Estimates from a network trained on simulations for possibly hypothetical materials

CaSr<sub>3</sub>O<sub>4</sub> (Pmmm) | ML-r2SCAN shifted to the HSE06 gap | refractive index at 589 nm (along c) 1.86
NiFeP<sub>4</sub>O<sub>12</sub> (P-1) | ML-r2SCAN+U | Poisson ratio 0.245